# Values estimated by a neural network

Formula; Symmetry; Theory; ΔEf [eV per atom]
GeAg2Zn2Al2; C2/m; ML-r²SCAN; 0.1
beta-Li3VF6; -; ML-r2SCAN+U; -3.2